Estimates for ideal, clean interfaces

ML-predicted r²SCAN+rVV10 predicts that Cu(100) [Fm3̄m]/InF₃(011̄2) [R3̄c] (remark: this method failed a lab check: work of separation) has a work of separation per unit area of 1.04 J/m².